Learned estimates of DFT results for real and hypothetical materials.

We ran ML-HSE06 + spin-orbit coupling on the interface of In0.1875Al0.6875Ga0.125As with AlAs, coherently strained to (001)-oriented GaAs (remark: this method failed a lab check) and found that its VBO (first layer − the second layer) is 0.26 eV.
When La–Y–Al–O glass (32.8 at.% La, 5.2 at.% Y, 2 at.% Al and 60 at.% O) is calculated with ML-r²SCAN+rVV10 (remark: a learned potential made the glass), the Young's modulus E is 81 GPa.
When the interface of Al0.25Ga0.75As0.1875P0.8125 with In0.0625Al0.9375Sb, coherently strained to (001)-oriented GaAs is calculated with ML-HSE06 + spin-orbit coupling (remark: this method failed a lab check), the CBO (second layer − the first layer) is -0.13 eV.
When monoclinic As3 Mn1 S6 Tl1 in P2_1/c is calculated with ML-DFT (r2SCAN), the predicted energy gap is 1.62 eV.
We ran ML-DFT (r2SCAN) on tetragonal Al1 Au1 Pd6 in P4/mmm and found that its ΔHf is -0.33 eV/atom.
We ran ML-DFT (PBEsol) on Ta5Ga2Mg2 in Cmce and found that its predicted energy gap is 0.00 eV.
When the (100) orthorhombic As1 Hg1 Na1 S3 surface in Cmce (from the bulk band edges) is calculated with ML-hybrid DFT (HSE06), the ionization potential is 6.00 eV.
We ran ML-DFT (r2SCAN) on a film of YGa2 on GaSb(110) and found that its energy per unit interface area is 0.53 J/m^2.
When triclinic Cu9 H2 Nb4 O20 in P-1 is calculated with ML-DFT (r2SCAN), the conduction-band effective mass is 9.9 m_0.
When amorphous Sr81Fe12Ge7 oxynitride with 46% N is calculated with ML-r²SCAN+rVV10 (remark: a learned potential made the glass), the Young's modulus E is 50.1 GPa.
When the HfO2–crystalline Re3Zn interface, with 7 interfacial O atoms per nm² is calculated with ML-DFT (r2SCAN) (remark: a learned potential made the glass), the work of separation W_sep without relaxation is 2.15 J/m^2.
We ran ML-DFT (r2SCAN) on a dilute Sc solute in bcc chromium metal and found that its ΔH_sol (elemental solute reference) is 1.50 eV.